{"formula": "La2Mg3ScGa2Cu9", "sg": "#2", "xc": "ML-r²SCAN", "formation enthalpy [eV/atom]": -0.23}
{"formula": "Ag23CuSe8Br8", "sg": "#8", "case": "(100) slab", "xc": "ML-r²SCAN", "surface energy σ [J/m²]": 0.18}
{"formula": "Co–B–C glass (53 at.% Co, 31 at.% B and 16 at.% C)", "xc": "ML-r²SCAN", "remark": "a learned potential made the glass", "per-atom formation energy [eV/atom]": 0.13}
{"formula": "Be(0001) on MgO(001) (rock salt type)", "xc": "ML-r²SCAN+rVV10 with HSE06 band edges", "barrier height ΦBn [eV]": 5.00}
{"formula": "TiCoSb(110) covered by YOF(0001)", "xc": "ML-r²SCAN+rVV10 with HSE06 band edges", "VBO (film − the substrate) [eV]": -3.96}
{"formula": "Na3Ta2NbN6", "sg": "#2", "xc": "ML-r²SCAN", "CBM effective mass [m_0]": 0.87}
{"formula": "La4Ti3O12", "sg": "P-1", "case": "(031) surface, from the bulk band edges", "xc": "ML-r²SCAN", "ionization potential [eV]": 6.01}
{"formula": "La3Mg3PdAu2", "sg": "#189", "case": "(21-31) slab", "xc": "ML-r²SCAN", "surface energy σ [J/m²]": 0.96}
{"formula": "SbS2", "sg": "C2/m", "case": "C on Sb's site", "xc": "an ML model of the study of a defect (r²SCAN+rVV10, against HSE06's band edges)", "remark": "further charges may be stable", "defect formation energy (DFE) with EF at the center of the band gap, under defect-favoring growth conditions [eV]": 2.42}
{"formula": "Y2Ge2O7(001) on InSe(0001) [P-6m2]", "xc": "ML-r²SCAN+rVV10", "remark": "this method failed a lab check", "work of separation per unit area [J/m²]": 0.33}
{"formula": "NiBeS2", "sg": "I-42d", "xc": "ML-HSE06", "formation enthalpy [eV/atom]": -0.78}
{"formula": "Ni3P(110) on SrMnO3(111)", "xc": "ML-r²SCAN+rVV10", "remark": "this method failed a lab check", "work of separation per unit area [J/m²]": 1.99}
{"formula": "La3Al5SiO14", "sg": "#143", "case": "calculated at 300 K", "xc": "ML-r²SCAN", "κ_lat without phonon-isotope scattering [W/m·K]": 1.89}
{"formula": "Al-Mg-O-N glass (cation ratio Al:Mg = 57:43, N/(N+O) = 0.26)", "xc": "ML-r²SCAN+rVV10", "remark": "a learned potential made the glass", "per-atom formation energy [eV/atom]": -2.56}
{"formula": "BaW2O6", "sg": "#12", "xc": "ML-r²SCAN+U", "remark": "without LO-TO splitting", "highest-frequency Γ mode without LO–TO splitting [cm^-1]": 770}
{"formula": "Tl2Ti3V3O12", "sg": "C2/c", "xc": "ML-r²SCAN+U", "formation enthalpy [eV/atom]": -2.60}